Surrogate-model predictions for real and hypothetical materials (not first-principles results).

monoclinic Sr2Te6Tl3U (C2/m); ML-r2SCAN+rVV10; electron effective mass 4.9 m_0
orthorhombic C13H9InNO5 (Imma); ML-r2SCAN+rVV10; hole effective mass mh* 7.7 m_0
TiSi2(010) (Cmcm)/fcc Au(111) interface; ML-r2SCAN+rVV10 (remark: this method failed a lab check); work of separation 2.71 J m⁻²
tetragonal Ga2InTi3 (P4/mmm); ML-DFT-r2SCAN; shear modulus of elasticity 73 GPa
amorphous Na2O-TeO2-ZrO2 (molar ratio 30.7:54.9:14.4); ML-r2SCAN+rVV10 (remark: a learned potential made the glass); Young's modulus E 41.7 GPa
HgTi8Sn15O32 (Cm); ML-r2SCANh; predicted electronic band gap 1.81 eV
monolayer ZrS2 on WSi2(110); ML-r2SCAN+rVV10 with HSE06 band edges (remark: this method failed a lab check); Schottky barrier Φn 0.38 eV
amorphous Se52Sb28Ga11Ge9; ML-DFT-HSE06 (remark: a learned potential made the glass); predicted Eg excluding tail states 1.81 eV
orthorhombic LaAsTe(001) on top of half-Heusler TaRuSb(100); ML-r2SCAN+rVV10 with HSE06 band edges; valence band step from TaRuSb to LaAsTe 0.37 eV
amorphous As33Sb24Ge10Te33; ML-r2SCAN+rVV10 (remark: a learned potential made the glass); density 5.55 g/cm^3
Hf4GaN3 (P63/mmc), (10-11) surface; ML-DFT-r2SCAN; vacuum work function 3.44 eV
Rh(001)–baddeleyite-structured ZrO2(111) interface; ML-r2SCAN+rVV10 (remark: this method failed a lab check); work of separation 1.62 J m⁻²
WMg/ZrO2 stack, with 7 interfacial O atoms per nm²; ML-DFT-r2SCAN (remark: a learned potential made the glass; this method failed a lab check); EWF 3.57 eV
rhombohedral Rh2SiSr2(11-20) (R3m); ML-DFT-r2SCAN; vacuum work function 2.87 eV
Ca2LaY6Mn12Al3 (P63/mmc); ML-DFT-r2SCAN; formation energy per atom -0.13 eV/atom
β-AlGaO3/β-Al1.5In0.25Ga0.25O3, strained to β-Al1.25Ga0.75O3 (010); an ML model of a dielectric-dependent hybrid with spin–orbit coupling (remark: this method failed a lab check); conduction band step from β-AlGaO3 to β-Al1.5In0.25Ga0.25O3 -0.21 eV
orthorhombic Cr5InSe8 (Pban); ML-DFT-r2SCAN; formation energy per atom -0.78 eV/atom
rhombohedral bismuth scandium oxide (BiScO3) (R3c), at T = 300 K; ML-DFT-r2SCAN; isotopically pure κph 3.4 W m-1 K-1
La8PdRh3 (C222); ML-DFT-r2SCAN; plasma frequency ωp 2.25 eV
Os(0001) on Sr2TiO4(001) (K2NiF4 structure); ML-r2SCAN+rVV10 with HSE06 band edges; Schottky barrier Φn 1.01 eV
Nb3Cu on amorphous Al2O3 with 4.5 O/nm² between them; ML-DFT-r2SCAN (remark: a learned potential made the glass; this method failed a lab check); EWF 4.27 eV
triclinic ordered Hg0.125Mg0.875Te (P1); ML-r2SCAN+rVV10; electron effective mass 0.237 m_0
orthorhombic NbTi2Zr (Pmm2); ML-DFT-r2SCAN; shear modulus of elasticity 30.6 GPa
orthorhombic Nb2Pd2Pt (Immm); ML-DFT-r2SCAN; formation energy per atom -0.46 eV/atom
monoclinic As3Ca2Na2O18P3 (P2_1/c); ML-r2SCAN+rVV10; hole effective mass mh* 15.9 m_0
amorphous SiO2-TiO2-SrO (molar ratio 47:33:20); ML-DFT-HSE06 (remark: a learned potential made the glass); predicted energy gap including band tails 4.56 eV
P63/m Nb3Te4(10-10) on Pnma Ir2Si(100); ML-r2SCAN+rVV10 (remark: this method failed a lab check); work of separation 2.54 J m⁻²
bcc Mo(100) contact to cubic GaP(100); ML-r2SCAN+rVV10 with HSE06 band edges (remark: this method failed a lab check); Schottky barrier Φn 1.48 eV
tetragonal nickelous fluoride (NiF2) (P4_2/mnm); ML-DFT-r2SCAN; low-frequency dielectric constant 5.20
amorphous Fe67In24Zr9; ML-DFT-r2SCAN (remark: a learned potential made the glass); density 7.76 g/cm^3
monoclinic BaBiClKRbS3 (P2_1/m); ML-DFT-HSE06; predicted electronic band gap 2.81 eV
Sr3Hf2TiSi3O15 (P-1); ML-DFT-r2SCAN; low-frequency dielectric constant 16.9